Surrogate-model predictions

## P21/m TaSe3(10-1) on I-42d ZnCN2(110)
surrogate r2SCAN+rVV10 results
remark: this method failed a lab check: work of separation
work of separation: 0.3 J/m²